# ML estimates

When crystalline Ru₃Mo on a ZrO₂ substrate is calculated with ML-r2SCAN meta-GGA (remark: a learned potential made the glass; this method failed a lab check), the EWF is 4.31 eV.

When the (111̄) surface plane of Mg₅Si₂O₈F₂ (space group P2₁/c) is calculated with ML-r2SCAN+rVV10, the γ_surf is 1.34 J m-2.

We ran ML-r2SCAN meta-GGA on a-Al₃₀.₉Sr₁₅.₉O₃₅.₁N₁₈.₁ (remark: a learned potential made the glass) and found that its formation energy is -2.44 eV per atom.

We ran ML-r2SCAN+rVV10 with HSE06 band edges on cubic Li₂O(111) deposited on cubic Li₂AgSb(110) and found that its valence band lineup (Li₂O measured from Li₂AgSb) is -3.31 eV.

When GdInCO (space group P6₃mc) is calculated with ML-r2SCAN+rVV10, the ΔHf is -1.43 eV per atom.

We ran ML-GW (G₀W₀@r2SCAN) on MgCaGe₂N₄ (space group Pc) and found that its estimated electronic band gap is 4.30 eV.

When the (101) surface plane of AlTe₃Mo₂ (space group I4₁/amd) is calculated with ML-r2SCAN meta-GGA, the r2SCAN-calculated adsorption energy E_ads for OOH is 3.08 eV.

We ran ML-r2SCAN+rVV10 with HSE06 band edges on Bi(0001) on LaOCl(001) (matlockite structure) and found that its electron barrier height is 1.81 eV.